Calculated results with some random noise added

| Formula | Symmetry | System | Method | Remark | Result |
|---|---|---|---|---|---|
| monoclinic HfO2 | - | nearest-neighbor pair of strontium replacing a hafnium atom and a lutetium atom occupying a hafnium site | approximate HSE06 | the host may rearrange around Lu_Hf–Sr_Hf(-1) | transition level for -1/-3 relative to the VBM 1.6 eV |
| monoclinic ZrO2 | P21/c | Al-on-Zr substitution with Ge substituting for Zr as its nearest neighbour | approximate HSE06 | the host may rearrange around Al_Zr–Ge_Zr(+1) | +1/0 level relative to the VBM 0.65 eV |
| α-Al2O3 | - | one Mg atom in place of a host Al atom immediately neighbouring C at a site normally held by O | approximate HSE06 | - | +1/0 thermodynamic level (from VBM) 3.26 eV |
| c-silicon | - | complex of Au on a lattice site and a vanadium interstitial defect | approximate HSE06 | - | double donor level (2+/+) above E<sub>v</sub> 0.33 eV |
| HfZrO4 | Pc | Mg_Hf-Sr_Hf pair, an ordered alloy | approximate HSE06 | the host may rearrange around Mg_Hf–Sr_Hf(+1) | transition level above valence band (+1/0) 0.93 eV |
| zinc-blende BAs | - | first-neighbour pair formed by Be on the B sublattice and the B monovacancy | approximate HSE06 | - | ε(-2/-3) − E_V 1.2 eV |
| 4H-SiC | - | P_Si-V_Si pair | approximate HSE06 | P_Si–v_Si can rearrange into a lower defect | E(-1/-2) − E_VBM 2.7 eV |
| alpha-quartz SiO2 | - | S atom occupying an O site beside C replacing an O atom | approximate HSE06 | - | transition level above valence band (+1/0) 3.65 eV |
| wurtzite GaN | - | Ge substituting for Ga next to Li on the Ga site | approximate HSE06 | - | transition level above valence band (0/-1) 0.69 eV |